1. molybdenum sulfoselenide (MoSeS) [P-3m1], Hg_{Se} center, in the growth that favours it most: ML-r2SCAN+rVV10 with HSE06 band edges (remark: further charges may be stable) defect formation energy with EF halfway between the VBM and CBM 1.40 eV
2. KSb [P21/c], Mo_{Sb} center, in the growth that favours it most: ML-r2SCAN+rVV10 with HSE06 band edges (remark: further charges may be stable) defect formation energy with EF halfway between the VBM and CBM 3.56 eV
3. CuInTeS [Cc], P_{S} center, in the growth that favours it most: ML-r2SCAN with HSE06 band edges (remark: further charges may be stable) defect formation energy with EF halfway between the VBM and CBM 0.69 eV
4. BaPb4S5 [Immm], N_{S} center, in the growth that favours it most: ML-r2SCAN+rVV10 with HSE06 band edges (remark: further charges may be stable) defect formation energy with EF halfway between the VBM and CBM 2.65 eV
5. BeCN2 [Cmc21], H_{i} center: an ML model of the study of a defect (r2SCAN+rVV10, against HSE06's band edges) (remark: further charges may be stable) formation energy of the defect with the Fermi level at mid-gap, under growth conditions that favour it 1.42 eV
6. Th2O5 [Pbcn], Li_{O} center, in the growth that favours it most: ML-r2SCAN with HSE06 band edges (remark: further charges may be stable) defect formation energy with EF halfway between the VBM and CBM 0.90 eV
7. Mg2Cd3Se5 [I-4m2], Al on Mg's site: an ML model of the study of a defect (r2SCAN+rVV10, against HSE06's band edges, with one trapped carrier's self-interaction removed) (remark: further charges may be stable) formation energy of the defect with the Fermi level at mid-gap, under growth conditions that favour it -0.57 eV
8. WSeS [P-6m2], interstitial H, in the growth that favours it most: ML-r2SCAN+rVV10 with HSE06 band edges (remark: further charges may be stable) defect formation energy with EF halfway between the VBM and CBM 1.40 eV
9. Tl3SbS3 [R3m], Ge_{S} center, in the growth that favours it most: ML-r2SCAN+rVV10 with HSE06 band edges (remark: further charges may be stable) defect formation energy with EF halfway between the VBM and CBM 1.89 eV
10. Be3Al2Ag2HgS8 [P-1], S vacancy, in the growth that favours it most: ML-r2SCAN with HSE06 band edges (remark: further charges may be stable) defect formation energy with EF halfway between the VBM and CBM 2.00 eV
11. cadmium(II) selenide (CdSe) [P63mc], Te_{i} center: an ML model of the study of a defect (r2SCAN, against HSE06's band edges) (remark: further charges may be stable) formation energy of the defect with the Fermi level at mid-gap, under growth conditions that favour it 1.92 eV
12. Be3MoN4 [Pmn21], Nb_{Mo} center: an ML model of the study of a defect (r2SCAN, against HSE06's band edges) (remark: further charges may be stable) formation energy of the defect with the Fermi level at mid-gap, under growth conditions that favour it 1.42 eV
13. BiAl2Se4 [P4/nnc], N_{Se} center, in the growth that favours it most: ML-r2SCAN+rVV10 with HSE06 band edges (remark: further charges may be stable) defect formation energy with EF halfway between the VBM and CBM 2.01 eV
14. yttrium metaborate (YB3O6) [Ibam], F_{O} center, in the growth that favours it most: ML-r2SCAN with HSE06 band edges (remark: further charges may be stable) defect formation energy with EF halfway between the VBM and CBM 1.10 eV
15. Sr3Ga2O6 [I4/mmm], H_{i} center: an ML model of the study of a defect (r2SCAN, against HSE06's band edges, with one trapped carrier's self-interaction removed) (remark: further charges may be stable) formation energy of the defect with the Fermi level at mid-gap, under growth conditions that favour it 0.47 eV
16. kappa-aluminum(III) oxide, Pd_{Al} center, in the growth that favours it most: ML-r2SCAN with HSE06 band edges (remark: further charges may be stable) defect formation energy with EF halfway between the VBM and CBM 1.82 eV
17. NaVS3 [Pnma], N_{S} center, in the growth that favours it most: ML-r2SCAN with HSE06 band edges (remark: further charges may be stable) defect formation energy with EF halfway between the VBM and CBM 2.61 eV
18. KYS2 [R-3m], F_{S} center, in the growth that favours it most: ML-r2SCAN+rVV10 with HSE06 band edges (remark: further charges may be stable) defect formation energy with EF halfway between the VBM and CBM -0.32 eV
19. AgAuSc2O4 [P-6m2], N_{O} center: an ML model of the study of a defect (r2SCAN, against HSE06's band edges, with one trapped carrier's self-interaction removed) (remark: further charges may be stable) formation energy of the defect with the Fermi level at mid-gap, under growth conditions that favour it 4.29 eV
20. Ge3HfO8 [I-42m], interstitial Zn, in the growth that favours it most: ML-r2SCAN with HSE06 band edges (remark: further charges may be stable) defect formation energy with EF halfway between the VBM and CBM 1.62 eV
21. Y2Pt2O7 [Fd-3m], Mg on Y's site: an ML model of the study of a defect (r2SCAN, against HSE06's band edges, with one trapped carrier's self-interaction removed) (remark: further charges may be stable) formation energy of the defect with the Fermi level at mid-gap, under growth conditions that favour it 0.34 eV
22. Ca3Te2Se [Cc], V_{Se} center, in the growth that favours it most: ML-r2SCAN+rVV10 with HSE06 band edges (remark: further charges may be stable) defect formation energy with EF halfway between the VBM and CBM 1.15 eV
23. MgCd7Se8 [F-43m], Li_{Mg} center, in the growth that favours it most: ML-r2SCAN+rVV10 with HSE06 band edges (remark: further charges may be stable) defect formation energy with EF halfway between the VBM and CBM 0.29 eV
24. Sn2SiSe4 [P21/c], Se vacancy, in the growth that favours it most: ML-r2SCAN+rVV10 with HSE06 band edges (remark: further charges may be stable) defect formation energy with EF halfway between the VBM and CBM 1.28 eV
25. barylite-1O (BaBe2Si2O7), Al_{Si} center, in the growth that favours it most: ML-r2SCAN with HSE06 band edges (remark: further charges may be stable) defect formation energy with EF halfway between the VBM and CBM -0.23 eV
26. Fr3Gd3YAtO7 [P-1], Te_{O} center, in the growth that favours it most: ML-r2SCAN+rVV10 with HSE06 band edges (remark: further charges may be stable) defect formation energy with EF halfway between the VBM and CBM 3.09 eV
27. S6ScY3 [No. 206], Mn at the Y position: an ML model of the study of a defect (r2SCAN, against HSE06's band edges) (remark: further charges may be stable) formation energy of the defect with the Fermi level at mid-gap, under growth conditions that favour it 0.78 eV
28. HgZn3Se4 [Pmn21], Li_{Hg} center: an ML model of the study of a defect (r2SCAN+rVV10, against HSE06's band edges) (remark: further charges may be stable) formation energy of the defect with the Fermi level at mid-gap, under growth conditions that favour it -0.01 eV
29. CdMg3Se4 [P-4m2], Cd on Mg's site, in the growth that favours it most: ML-r2SCAN+rVV10 with HSE06 band edges (remark: further charges may be stable) defect formation energy with EF halfway between the VBM and CBM -0.02 eV
30. CaMgAl2Te2S3 [P3m1], Fe_{Al} center: an ML model of the study of a defect (r2SCAN+rVV10, against HSE06's band edges, with one trapped carrier's self-interaction removed) (remark: further charges may be stable) formation energy of the defect with the Fermi level at mid-gap, under growth conditions that favour it 0.52 eV
31. hafnium(IV) sulfide (HfS2) [Fd-3m], Eu_{Hf} center, in the growth that favours it most: ML-r2SCAN with HSE06 band edges (remark: further charges may be stable) defect formation energy with EF halfway between the VBM and CBM 1.56 eV
32. CaAl2S4 [Fddd], Ca on Al's site, in the growth that favours it most: ML-r2SCAN with HSE06 band edges (remark: further charges may be stable) defect formation energy with EF halfway between the VBM and CBM 1.16 eV